Estimates for ideal, clean interfaces

At the surrogate r²SCAN+rVV10 level, a Ca3Ti2O7(100)/MgSc2S4(100) stack shows an interfacial work of separation of 0.89 J/m2.
According to surrogate r²SCAN+rVV10, an As(0001)/MgGeO3(11-1) stack (remark: this method failed a lab check: work of separation) has an interfacial work of separation of 0.49 J/m2.
According to surrogate r²SCAN+rVV10, a SrPd5(10-10)/YOF(0001) stack (remark: this method failed a lab check: work of separation) has an interfacial work of separation of 0.64 J/m2.
At the surrogate r²SCAN+rVV10 level, Fm-3m NbC(100) on Pnma Cr3C(010) shows an interfacial work of separation of 4.62 J/m2.
At the surrogate r²SCAN+rVV10 level, an As2Se3(010)/PtAs2(110) stack shows an interfacial work of separation of 0.6 J/m2.
According to surrogate r²SCAN+rVV10, a CuPN2(100)/KCl(100) stack has an interfacial work of separation of 0.63 J/m2.
According to surrogate r²SCAN+rVV10, an AcH2(111)/Ti(10-10) stack has an interfacial work of separation of 2.13 J/m2.
At the surrogate r²SCAN+rVV10 level, P4/mbm V3B2(201) on Pnnm PtGe2(010) shows an interfacial work of separation of 3.2 J/m2.